According to ML-r²SCAN, hexagonal YNi$_{2}$Ir$_{4}$Rh$_{5}$ in P6/mmm, no. 191 has a lowest Drude plasma frequency of 3.6 eV.

At the ML-r²SCAN level, trigonal La$_{2}$MgAg$_{4}$Sn in P$\bar{3}$m1, no. 164 shows a lowest Drude plasma frequency of 2.8 eV.

According to ML-r2SCAN+rVV10, orthorhombic La$_{3}$Pd$_{2}$W$_{3}$ in Cmcm, no. 63 has a lowest Drude plasma frequency of 1.9 eV.

According to ML-r²SCAN, orthorhombic Ba$_{2}$SrMg$_{2}$ in Cmmm, no. 65 has a lowest Drude plasma frequency of 2.6 eV.